Rough figures, taken from calculations and perturbed at random

* monoclinic HfO2 (P21/c), La on Hf's site next to Mg on Hf's site: approximate HSE06 (remark: the host may rearrange around La_Hf–Mg_Hf(-1)) transition level ε(-1/-3) measured from the VBM 1.73 eV